Fe12Sc18Te5 (Cmcm), Te vacancy migration, path: the easiest by ML-r2SCAN on a learned potential's paths → migration barrier Em 2.04 eV
DyN2Zr (R-3m), (11-20) face by ML-DFT (r2SCAN) → E_surf 1.89 J m-2
Ti5HfN4 (F222), (100) surface by ML-r2SCAN+rVV10 → E_surf 2.01 J m-2
amorphous Ti62Al38 oxynitride with 81% N by ML-r2SCAN with HSE06's shift (remark: a learned potential made the glass; this method failed a lab check) → predicted optical gap E_opt from Tauc extrapolation 2.96 eV
FO3 (P21/m) by ML-r2SCAN+rVV10 (remark: without LO-TO splitting) → ω_max(Γ) 1589 cm⁻¹
F28Gd3Hf3LaZr (Cm), (10-1) face by ML-r2SCAN+rVV10 → ionisation energy 9.48 eV
glassy Se-As-Ge (7 at.% As and 5 at.% Ge, balance Se) by ML-r2SCAN+rVV10 (remark: a learned potential made the glass) → ρ 4.22 g/cc
Gd3RhS6Te6 (R-3m) by ML-r2SCAN+rVV10 → free-carrier plasma frequency 2.89 eV